Source of all values: a machine-learned model estimating the named method's output, not calculations or measurements. Some random noise has been added.

For the In(Si)–Cᵢ pair in silicon (Si), the complex binding energy (> 0 is attractive) for neutral defects at the estimated HSE06 level of theory is 1.39 eV.
When the dopant-decorated vacancy Sb3V in Si with interstitial Ti attached is treated with estimated HSE06, the attachment energy (one extra neutral interstitial joining a neutral cluster, positive if bound) is 1.6 eV.
[estimated HSE06] The pairing energy (> 0 is attractive) for neutral defects for a vacancy of Ge next to Se on Ge's site in zinc-blende SiGe (F-43m, an ordered alloy) is about 2.38 eV.
Within estimated HSE06, the Eb (neutral pair from neutral constituents, isolated defects minus complex) for an aluminum substitutional on silicon neighboring a gold substitutional on germanium in zinc-blende Si0.5Ge0.5 (ordered mixed crystal) comes to 0.9 eV.
According to estimated HSE06, the interstitial-to-cluster binding energy for the Mo_i defect attached to a dopant-vacancy complex of composition SbV in diamond cubic silicon (remark: all defects neutral) equals 2.4 eV.
